Estimated by a model fitted to DFT

wurtzite GaN (P63mc), F occupying one N site next to one As atom in place of a host N atom by ML-predicted HSE06 (remark: shallow levels aren't counted) → transition level above valence band (+2/0) 2.37 eV
β-Si3N4, complex of interstitial lithium and a lithium interstitial by estimated HSE06 (remark: shallow levels aren't counted) → location of ε(0/-2) above the valence band edge 5.55 eV
α-BeO, C on Be's site next to Ni on Be's site by estimated HSE06 (remark: shallow levels aren't counted) → -2/-4 charge-state transition energy above the VBM 8.07 eV
bulk 2H-WS2, C on W's site next to Ca on W's site by estimated HSE06 (remark: shallow levels aren't counted) → -1/-2 charge-state transition energy above the VBM 0.76 eV
cubic AlAs, Ta on Al's site next to interstitial Fe by estimated HSE06 (remark: shallow levels aren't counted) → transition level above valence band (+2/+1) 0.86 eV
diamond cubic Si (Fd-3m), complex of substitutional Lu on the Si sublattice and a Na atom at an interstitial site by ML-predicted HSE06 (remark: shallow levels aren't counted) → thermodynamic charge transition level (+1/0) from the valence band 0.16 eV
crystalline InGaZnO4, with Ga and Zn ordered in rows, S on the O site next to a H atom at an interstitial site by estimated HSE06 → binding energy (positive if they attract) (between neutral defects) 0.15 eV
3C-SiC (F-43m), C on Si's site next to interstitial F by ML-estimated HSE06 (remark: shallow levels aren't counted) → thermodynamic charge transition level (+1/-1) from the valence band 1.49 eV
SnO2 (P42/mnm), migration of interstitial Fe, rutile, charge +3 by estimated r2SCAN → energy barrier for diffusion (excluding formation) 0.6 eV
quartz-type GeO2, Mg on the Ge site beside C at an O site by ML-HSE06 → binding energy with the Fermi level at the host's own trapped hole's level 5.21 eV
rutile TiO2, first-neighbour pair formed by one Cu atom in place of a host Ti atom and F on the O sublattice by ML-estimated HSE06 → neutral-state association energy 2.97 eV
ZnTe, H in interstitial configuration carrying total charge -1, zinc-blende by surrogate HSE06 → rate-limiting migration barrier 0.84 eV